Source of all values: a machine-learned model estimating the named method's output, not calculations or measurements. Some random noise has been added.

ML-estimated HSE06 defect-pair binding energy for a complex of one P atom in place of a host Zn atom and N on the S sublattice at nearest-neighbour separation in ZnS (F-43m) (remark: all defects neutral): 4.3 eV.
The ML-estimated r2SCAN+rVV10 value of the work of separation (relaxed, with the impurity staying on whichever surface gives the lower energy) for Ag(111) on delafossite-type PdCoO2(01-12) with an amount of S equivalent to 1/3 ML between them (remark: this method has passed no lab check, and failed one on pairs that react) is 1.3 J/m2.
Checked the ML-estimated HSE06 defect binding energy (pair and separate parts all uncharged, positive means bound) for the Zr interstitial and a vacant O site in adjacent positions in the wurtzite BeO lattice and got about 2.53 eV.
When TiN(001)/FeB-type HfSi(111) with a sheet density of 5.2e14 N atoms per cm² between film and substrate (remark: not checked against measurements) is treated with ML-estimated r2SCAN, the film-substrate work of separation (including relaxation, with the impurity remaining on the surface where it is more stable) is 1.0 J/m².
As for the nearest-neighbour pair of Zn substituting for W and a single Mn adatom in monolayer WSe2, the defect binding energy (pair and separate parts all uncharged, positive means bound) with ML-estimated HSE06 comes out at about 3.60 eV.
The ML-estimated r2SCAN value of the interface segregation energy (referenced to the dopant inside the semiconductor, negative if the best interface site attracts it) for ErBi on Si(110) with an extra S atom between lattice sites at the interface (remark: an idealized interface) is -3.5 eV.
We consider TiAl(101) on CaF2(111) (fluorite structure) with 5.9 atoms of Mn per square nanometre where the two meet (remark: not checked against measurements), for which the ML-estimated r2SCAN work of adhesion (energy per area to part the interface into relaxed surfaces, leaving the impurity where the energy is lower) is 0.80 J/m².
